{"compound": "amorphous Al46Si38Hf16 oxynitride with 50% N", "method": "ML-DFT-r2SCAN", "remark": "a learned potential made the glass", "static dielectric constant": 11}
{"compound": "a-Si₀.₅₃Ge₀.₃₃Li₀.₁₄Ox", "method": "ML-DFT-r2SCAN", "remark": "a learned potential made the glass", "static dielectric constant": 5.2}